amorphous Si60Fe36Mg4 oxide / ML-r2SCAN+rVV10 (remark: a learned potential made the glass) / modulus of elasticity 65 GPa
La5Al2Ge2 in Cmce, (010) surface / ML-RPBE / DFT-RPBE CO adsorption energy -1.64 eV
amorphous barium scandium silicon oxide (Ba0.86Sc0.08Si0.06O1.1) / ML-r²SCAN (remark: a learned potential made the glass) / static relative permittivity 17.4
Pbcn Rh2O3(100) on Cmc21 Mg2PN3(100) / ML-r2SCAN+rVV10 with HSE06 band edges / valence band offset ΔEv (positive if lower in Mg2PN3) 0.38 eV
monoclinic Ca2Si2N3P in C2, no. 5 / ML-HSE06 / ε∞ 5.27
monolayer Sb2Te3 on Hf(0001) / ML-r2SCAN+rVV10 / rigid work of separation 3.56 J m-2
Cr(110) on LaGaO3(010) (orthorhombic perovskite structure) / ML-r2SCAN+rVV10 with HSE06 band edges / Schottky barrier Φn 2.02 eV
amorphous Co-Si-Y alloy (17 at.% Si and 8 at.% Y, balance Co) / ML-r²SCAN (remark: a learned potential made the glass) / material density 7.50 g cm⁻³